Estimated by a model fitted to DFT

ZrW2 (110) [Fd-3m] on a Lu (0001) [P63/mmc] substrate | ML-predicted r2SCAN+rVV10 | work of interfacial separation 3.77 J/m^2
AlF3 (01-12) [R-3c] on a HgCdO2 (11-1) [C2/m] substrate | ML-predicted r2SCAN+rVV10 | work of interfacial separation 0.51 J/m^2
InS (100) [Pnnm] on a Sr3Ti2O7 (001) [I4/mmm] substrate | ML-predicted r2SCAN+rVV10 | work of interfacial separation 0.41 J/m^2
Al (111) on LaInO3 (010) | ML-predicted r2SCAN+rVV10 (remark: this method failed a lab check: a work of adhesion's change between two substrates) | work of separation (WoS) 2.74 J/m^2
Nb3B2 (110) [P4/mbm] on an Ag2F (01-11) [P-3m1] substrate | ML-predicted r2SCAN+rVV10 | work of interfacial separation 3.13 J/m^2
CuAu (110) [P4/mmm] on a Zr2Ni (211) [I4/mcm] substrate | ML-predicted r2SCAN+rVV10 | work of interfacial separation 3.82 J/m^2
ZrTe3 (001) [P21/m] on a ScAl3 (111) [Pm-3m] substrate | ML-predicted r2SCAN+rVV10 | work of interfacial separation 0.9 J/m^2
P63/mmc RhTe(10-11) on P4/mmm CoPt(101) | ML-predicted r2SCAN+rVV10 | work of interfacial separation 1.95 J/m^2